# Surrogate-model predictions for known or invented materials

Q: What does ML-r²SCAN+rVV10 with HSE06 band edges give for Bi(0001) on BaO-ended BaZrO3(001) (cubic perovskite structure)?
A: The ΦBn is 2.84 eV.

Task: estimate the ML-r²SCAN+rVV10 with HSE06 band edges result for a Pt(111)/zircon-structured ZrSiO₄(101) stack.
Answer: ΦBn 4.09 eV

Q: What does ML-r²SCAN+rVV10 with HSE06 band edges give for Hf(0001) on Si3N4(0001) (α-silicon nitride structure)?
A: The ΦBn is 3.46 eV.

Task: estimate the ML-r²SCAN+rVV10 with HSE06 band edges result for a Ni(001)/rhombohedral perovskite-structured LaAlO₃(11−20) stack.
Answer: ΦBn 1.64 eV

Task: estimate the ML-r²SCAN+rVV10 with HSE06 band edges result for a Pt(111)/fluorite-structured SrF₂(111) stack.
Answer: ΦBn 4.73 eV

Q: What does ML-r²SCAN+rVV10 with HSE06 band edges give for an Ir(111)/SrO-terminated cubic perovskite-structured SrTiO₃(001) stack?
A: The ΦBn is 1.84 eV.

Task: estimate the ML-r²SCAN+rVV10 with HSE06 band edges result for a Zr(0001)/Sr-terminated orthorhombic perovskite-structured SrHfO₃(010) stack.
Answer: ΦBn 1.25 eV

Q: What does ML-r²SCAN+rVV10 with HSE06 band edges give for an Ag(001)/spinel-structured ZnGa₂O₄(001) stack?
A: The ΦBn is 1.02 eV.

Task: estimate the ML-r²SCAN+rVV10 with HSE06 band edges result for a Zn(0001)/zircon-structured YPO₄(100) stack.
Answer: ΦBn 3.29 eV

Q: What does ML-r²SCAN+rVV10 with HSE06 band edges give for a Pd(001)/TiO₂(101) (rutile type) stack?
A: The ΦBn is 0.85 eV.

Q: What does ML-r²SCAN+rVV10 with HSE06 band edges give for TiAl(101) on Li3PO4(010) (lithiophosphate structure)?
A: The ΦBn is 3.45 eV.

Q: What does ML-r²SCAN+rVV10 with HSE06 band edges give for a Ru(0001)/matlockite-structured BiOCl(001) stack?
A: The ΦBn is -0.06 eV.

Q: What does ML-r²SCAN+rVV10 with HSE06 band edges give for Rh(001) on La2SiO5(100) (X1 oxyorthosilicate structure)?
A: The ΦBn is 3.08 eV.

Q: What does ML-r²SCAN+rVV10 with HSE06 band edges give for a Pt(111)/delafossite-structured CuAlO₂(01−12) stack?
A: The ΦBn is 2.21 eV.

Task: estimate the ML-r²SCAN+rVV10 with HSE06 band edges result for a Be(0001)/rock salt-structured NaF(110) stack.
Answer: ΦBn 3.36 eV

Q: What does ML-r²SCAN+rVV10 with HSE06 band edges give for a Na(110)/rock salt-structured NaF(001) stack?
A: The ΦBn is 1.92 eV.

Q: What does ML-r²SCAN+rVV10 with HSE06 band edges give for Mg(0001) on LaScO3(100) (orthorhombic perovskite structure)?
A: The ΦBn is 1.45 eV.

Task: estimate the ML-r²SCAN+rVV10 with HSE06 band edges result for Co(0001) on La2O3(0001) (A-type sesquioxide structure).
Answer: ΦBn 1.95 eV

Task: estimate the ML-r²SCAN+rVV10 with HSE06 band edges result for a Pd(001)/rock salt-structured MgO(110) stack.
Answer: ΦBn 3.63 eV

Q: What does ML-r²SCAN+rVV10 with HSE06 band edges give for a La(001)/antifluorite-structured Li₂O(110) stack?
A: The ΦBn is 2.25 eV.

Q: What does ML-r²SCAN+rVV10 with HSE06 band edges give for Rh(001) on CdF2(110) (fluorite structure)?
A: The ΦBn is 0.87 eV.

Q: What does ML-r²SCAN+rVV10 with HSE06 band edges give for a Ni(111)/wolframite-structured ZnWO₄(010) stack?
A: The ΦBn is 0.63 eV.

Q: What does ML-r²SCAN+rVV10 with HSE06 band edges give for a Rh(001)/C(111) (diamond type) stack?
A: The ΦBn is 4.04 eV.

Task: estimate the ML-r²SCAN+rVV10 with HSE06 band edges result for an Ag(111)/Ca-terminated orthorhombic perovskite-structured CaTiO₃(010) stack.
Answer: ΦBn 1.53 eV

Q: What does ML-r²SCAN+rVV10 with HSE06 band edges give for an Ir(111)/lithium niobate-structured LiNbO₃(11−20) stack?
A: The ΦBn is 1.45 eV.

Q: What does ML-r²SCAN+rVV10 with HSE06 band edges give for a Pb(111)/fluorite-structured CaF₂(110) stack?
A: The ΦBn is 4.30 eV.

Q: What does ML-r²SCAN+rVV10 with HSE06 band edges give for Os(0001) on NaCl(110) (rock salt structure)?
A: The ΦBn is 2.84 eV.

Q: What does ML-r²SCAN+rVV10 with HSE06 band edges give for a Sn(100)/thortveitite-structured Sc₂Si₂O₇(111) stack?
A: The ΦBn is 2.20 eV.

Task: estimate the ML-r²SCAN+rVV10 with HSE06 band edges result for NiAl(110) on Y2Si2O7(110) (thortveitite structure).
Answer: ΦBn 2.29 eV

Q: What does ML-r²SCAN+rVV10 with HSE06 band edges give for CuZn(110) on SiO2(100) (rutile structure)?
A: The ΦBn is 2.44 eV.

Q: What does ML-r²SCAN+rVV10 with HSE06 band edges give for a Sn(100)/TiO2-terminated cubic perovskite-structured BaTiO₃(001) stack?
A: The ΦBn is -0.04 eV.